# Approximate values from a learned model for known or invented materials

Calculations on NdInSe3 (C2/m) with ML-r2SCAN+rVV10 (remark: 4f levels left out) yield a gap slope with pressure of -19 meV/GPa.

With ML-r2SCAN+rVV10, we obtain for Cs<sub>3</sub>KHo<sub>4</sub>Se<sub>8</sub> (R-3m) (remark: 4f levels left out) a gap slope with pressure of -54 meV/GPa.

With ML-DFT (r2SCAN), we obtain for CsNdP<sub>4</sub>O<sub>12</sub> (cesium neodymium tetraphosphate) (P2<sub>1</sub>) (remark: 4f levels left out) a gap slope with pressure of 84 meV/GPa.

Calculations on CoH3Na3O7P2Sn (P21/m) with ML-r2SCAN+rVV10 yield a gap slope with pressure of -29 meV/GPa.

With ML-DFT (r2SCAN), we obtain for Ti<sub>2</sub>ON<sub>2</sub> (P1) a gap slope with pressure of -7 meV/GPa.

With ML-DFT (r2SCAN), we obtain for NaGeSbO<sub>5</sub> (P2<sub>1</sub>/c) a gap slope with pressure of 77 meV/GPa.

With ML-r2SCAN+U, we obtain for SrLaNbV<sub>3</sub>Cr<sub>2</sub>O<sub>14</sub> (C222) a gap slope with pressure of -6 meV/GPa.

With ML-r2SCAN+rVV10, we obtain for C<sub>4</sub>H<sub>8</sub>TlFe<sub>4</sub>LiO (P2<sub>1</sub>/c) a gap slope with pressure of -5 meV/GPa.

With ML-DFT (r2SCAN), we obtain for Ta<sub>5</sub>NO<sub>11</sub> (P-43n) a gap slope with pressure of 16 meV/GPa.

With ML-r2SCAN+rVV10, we obtain for GaHfSe (R-3m) a gap slope with pressure of -40 meV/GPa.

Calculations on Ta<sub>2</sub>Ni<sub>3</sub>Se<sub>8</sub> (Pbam) with ML-r2SCAN+rVV10 yield a gap slope with pressure of -52 meV/GPa.

Calculations on Se<sub>2</sub>HfS<sub>6</sub> (C2/m) with ML-r2SCAN+rVV10 yield a gap slope with pressure of -53 meV/GPa.

Calculations on Sb<sub>2</sub>MnS<sub>4</sub> (C2/m) with ML-DFT (r2SCAN) yield a gap slope with pressure of -71 meV/GPa.

With ML-r2SCAN+U, we obtain for Ni<sub>3</sub>FeSi<sub>2</sub>S<sub>8</sub> (P-1) a gap slope with pressure of -23 meV/GPa.

With ML-r2SCAN+rVV10, we obtain for C<sub>20</sub>H<sub>14</sub>N<sub>2</sub>O<sub>2</sub> (P2<sub>1</sub>/c) a gap slope with pressure of -105 meV/GPa.

With ML-DFT (r2SCAN), we obtain for Cs<sub>2</sub>ZnO<sub>2</sub> (P2<sub>1</sub>/c) a gap slope with pressure of 131 meV/GPa.